Estimates, from a fitted model

# ML-estimated fundamental gap [eV]; ML-estimated bulk modulus B [GPa]; ML-estimated shear modulus [gigapascals]; ML-estimated energy of formation [eV/atom]
Fe₀.₈₉Ni₀.₁₁O (iron nickel oxide) | 1.85 160 54 -1.45
Li4Si23 | 0.96 90 57 -0.07
Na3Cr3Si2S10 | 1.72 40 22.2 -1.06
Ba₈.₀₀₇Ge₁.₉₄₀₉Si₀.₁₀₂₂Bi₇.₉₄₉Te₂₄ | 0.31 30 17.3 -0.86
CsZnAuS₂ (cesium zinc gold sulfide) | 3.03 24 12.6 -0.91
As₃Ge₃Ir | 0.83 110 64 -0.34
AlLi₃O₃ (aluminum lithium oxide) | 7.19 90 59 -2.68
K₃Ag₄TeBr₃O₁₄ | 3.07 33 12.4 -0.62
Ba₂Mg(YO₂)₆ | 5.44 130 72 -3.67
SrLi(BTe₂)₃ | 1.58 22 10.3 -0.40
BiCuOS₀.₈Se₀.₂ | 1.00 90 36.4 -0.76
KSi₂N₃ | 5.27 170 110 -1.22
Na₂Si₂Hg₃Se₈ | 2.27 27 11.5 -0.60
K3LuAs2O8 | 5.27 53 28.6 -2.33
Li₀.₁₉Cu₁.₈₁ZnGeS₄ | 2.14 80 32.9 -0.61
Ag0.92Rb0.08GaSe2 | 1.80 50 16.8 -0.55
Al₂CuAg₂Se₄S | 2.15 58 19.2 -0.67
Li₂Se₄SnSr | 2.25 32 17.4 -1.28
Sn2TeCl6 | 2.73 16 7.3 -0.95
Cs₈Ce₂Cl₁₈O₅₃ | 3.92 13 6.7 -0.67
YAs₀.₂N₀.₈ | 1.31 140 96 -1.78
Ni0.8Co0.2InAlTe4 | 0.80 33 17.0 -0.41
CeCd3N3 | 1.09 110 49.0 -0.40
K₃Ho₄Ge₇Au₃O₂₃ | 3.15 90 34.7 -2.23